Estimated by a model fitted to DFT

{"formula": "baddeleyite-type HfO2", "case": "Re on Hf's site next to interstitial Cu", "xc": "surrogate HSE06", "binding energy (positive if they attract) (Re_Hf(0) + Cu_i(+1) → Re_Hf–Cu_i(+1)) [eV]": 0.54}